According to ML-r²SCAN, Ga₃Pr₄Si₅ in No. 166 has a formation energy of -0.7 eV/atom.